Approximate values from a learned model for known or invented materials.

1. triclinic InGe2PtClO7 [P-1]: ML-r²SCAN + SOC conduction band spin splitting parameter α_c 0.0000 eV Å